Rough figures, taken from calculations and perturbed at random

low quartz (silicon dioxide), (Mg(Si) + Kᵢ) complex
functional: approximate HSE06
remark: the host may rearrange around Mg_Si(0)
binding energy (positive if bound) for neutral defects: 7.42 eV

theta-Al2O3 (space group C2/m), N on O's site next to a vacancy of O
functional: approximate HSE06
binding energy (positive if bound) for N(O)⁺ + Va(O)²⁺ -> (N(O)–Va(O))³⁺: -0.87 eV

4H-silicon carbide (space group P6₃mc, no. 186), diffusion of the B(C)-Va(C) complex, charge state +1
functional: approximate HSE06
migration energy in the (0 0 1) plane: 4.67 eV

hafnon (hafnium orthosilicate), (Ti(Hf) + Y(Hf)) complex
functional: approximate HSE06
binding energy (positive if bound) for Ti(Hf)⁻ + Y(Hf)⁻ -> (Ti(Hf)–Y(Hf))²⁻: -0.4 eV